# Neural-network predictions

ML-r2SCAN+rVV10 run on amorphous Si85Sn15 oxynitride with 50% N (remark: a learned potential made the glass) finished: energy of formation from the elements = -1.8 eV/atom
ML-r²SCAN run on BeO16Zn15 (Cm) finished: r2SCAN electronic dielectric constant = 4.2
ML-r²SCAN run on Os3Hf on amorphous ZrO2 (remark: a learned potential made the glass; this method failed a lab check) finished: gate electrode EWF = 4.1 eV
ML-r²SCAN run on Ge2N2Zr3 (R-3m) finished: rigidity modulus = 81 GPa
ML-r²SCAN run on Mg3MoN2O2 (P63/mmc), (11-24)-oriented surface finished: VBM depth below vacuum = 3.3 eV
ML-r2SCAN+rVV10 run on LaCu2 (10-10) (P6/mmm) deposited on InS (010) (Pnnm) (remark: this method failed a lab check) finished: work of separation = 2.4 J m-2
an ML model of a dielectric-dependent hybrid + spin-orbit coupling run on interface of β-AlIn0.5Ga0.5O3 with β-(Al0.375Ga0.625)2O3, (010) orientation, at the in-plane lattice constant of β-Al0.75In0.25GaO3 (remark: this method failed a lab check) finished: hole barrier from β-AlIn0.5Ga0.5O3 into β-Al0.75Ga1.25O3 = -0.1 eV
ML-r2SCAN+U run on Mn3O9SnTc2 (Cc) finished: predicted energy gap = 1.2 eV
ML-r²SCAN run on In2RhZn (P63/mmc), (10-10)-oriented surface finished: surface energy per unit area = 0.9 J m-2
ML-r2SCAN+rVV10 run on C12H10Br2N2Zn (P-1) finished: bulk modulus B0 = 13 GPa
ML-HSE06 + spin-orbit coupling run on GaAs0.6875P0.3125/Si0.75Ge0.25 on Si0.5Ge0.5(001) (remark: this method failed a lab check) finished: hole barrier from GaAs0.6875P0.3125 into Si0.75Ge0.25 = 0.0 eV
ML-r2SCAN with HSE06's shift run on a-Zr0.5Ti0.34Ba0.16O1.84 (remark: a learned potential made the glass; this method failed a lab check) finished: predicted optical band gap (Tauc) = 4.5 eV